Surrogate-model predictions

P6/mmm YCu5(10-10) on Pm-3n Nb3Au(100) by estimated r2SCAN+rVV10 -> interfacial work of separation 3.48 J m⁻²
P63/mmc Os(0001) on Fm-3m ScB12(111) by estimated r2SCAN+rVV10 -> interfacial work of separation 5.76 J m⁻²